# Estimates from a network trained on simulations

We ran ML-r2SCAN+rVV10 on the (120) surface of Sn2SeS3 [Pmn21] and found that its ionization energy is 6.31 eV.

When the (3-2-12) surface of Sr6CdHf(BO3)6 [R-3] is calculated with ML-DFT-r2SCAN, the ionization energy is 5.50 eV.

When the (210) surface of NaCaSb [Pnma] is calculated with ML-r2SCAN+rVV10, the ionization energy is 4.21 eV.

We ran ML-r2SCAN+rVV10 on the (11-20) surface of Bi2S3 (bismuth sulfide) [P63cm] and found that its ionization energy is 5.55 eV.

When the (121) surface of ZnAl2Se4 (zinc aluminum selenide) [Imma] is calculated with ML-DFT-r2SCAN, the ionization energy is 5.87 eV.

We ran ML-r2SCAN+rVV10 on the (10-1) surface of K2InMgSn4 intermetallic [P21] and found that its ionization energy is 3.15 eV.

We ran ML-DFT-r2SCAN on the (31-1) surface of Na3NbF7 [Cm] and found that its ionization energy is 3.69 eV.

We ran ML-r2SCAN+rVV10 on the (100) surface of Sb(N3)Br4 [P21/c] and found that its ionization energy is 7.23 eV.

When the (010) surface of Cu2ZnGeS4 (copper zinc germanium sulfide) [Pmn21] is calculated with ML-DFT-r2SCAN, the ionization energy is 5.10 eV.

When the (001) surface of ordered RuSe1.5S0.5 [P-1] is calculated with ML-r2SCAN+rVV10, the ionization energy is 5.11 eV.

We ran ML-DFT-r2SCAN on the (111) surface of Mg2AlS2(GaS3) [Pbam] and found that its ionization energy is 6.05 eV.

We ran ML-DFT-PBEsol on the (010) surface of copper lead vanadium oxide (CuPbVO4) [Cmcm] and found that its ionization energy is 5.37 eV.

When the (100) surface of Te7S6F30 [P-1] is calculated with ML-r2SCAN+rVV10, the ionization energy is 7.53 eV.

We ran ML-DFT-r2SCAN on the (110) surface of CdHf2O5 [Cmcm] and found that its ionization energy is 6.52 eV.

When the (0001) surface of CaYIO6 [P-31c] is calculated with ML-DFT-r2SCAN, the ionization energy is 6.06 eV.

When the (01-12) surface of Cs2AmTe3O12 [R-3m] is calculated with ML-DFT-r2SCAN, the ionization energy is 5.45 eV.

When the (001) surface of Be4P2S [I-4m2] is calculated with ML-r2SCAN+rVV10, the ionization energy is 5.18 eV.

When the (112) surface of MgSiAs2 (magnesium silicon arsenide) [P-4m2] is calculated with ML-r2SCAN+rVV10, the ionization energy is 5.19 eV.

When the (010) surface of potassium samarium copper selenide (KSm2CuSe4) [Cmcm] is calculated with ML-r2SCAN+rVV10 (remark: 4f levels left out), the ionization energy is 3.02 eV.

We ran ML-DFT-r2SCAN on the (101) surface of Y3Sc2Ga3O12 (YSGG) [Ibca] and found that its ionization energy is 5.78 eV.

When the (10-1) surface of Na2SnO3 [C2/m] is calculated with ML-DFT-r2SCAN, the ionization energy is 5.36 eV.

We ran ML-r2SCAN+rVV10 on the (10-10) surface of Ba4Ag2As2SeS [P-3m1] and found that its ionization energy is 3.34 eV.

We ran ML-DFT-r2SCAN on the (210) surface of yttrium magnesium titanium nitride (YMgTiN3) [Pnma] and found that its ionization energy is 4.25 eV.

When the (010) surface of CaMgB4O8 [P21/c] is calculated with ML-DFT-r2SCAN, the ionization energy is 6.58 eV.

When the (100) surface of scandium tin niobium oxide (ScSnNbO6) [Pbca] is calculated with ML-DFT-r2SCAN, the ionization energy is 7.54 eV.

When the (001) surface of barium palladium titanium oxide (Ba4PdTi2O10) [Cmce] is calculated with ML-DFT-r2SCAN, the ionization energy is 5.26 eV.

When the (012) surface of zirconium tin oxide (ZrSn15O32) [Fmmm] is calculated with ML-DFT-r2SCAN, the ionization energy is 7.39 eV.

When the (0001) surface of samarium zirconium oxide (Sm2ZrO6) [P-3m1] is calculated with ML-DFT-r2SCAN (remark: 4f levels left out), the ionization energy is 6.29 eV.

We ran ML-DFT-r2SCAN on the (101) surface of In3BO6 [Pnma] and found that its ionization energy is 6.36 eV.

We ran ML-r2SCAN+U on the (101) surface of lithium nickel oxide (Li3NiO3) [P42/mnm] and found that its ionization energy is 4.40 eV.

When the (001) surface of sodium lead sulfide (Na4PbS4) [Cmcm] is calculated with ML-DFT-r2SCAN, the ionization energy is 4.97 eV.

We ran ML-r2SCAN+rVV10 on the (001) surface of AgHg2BSe4 [I-42m] and found that its ionization energy is 5.29 eV.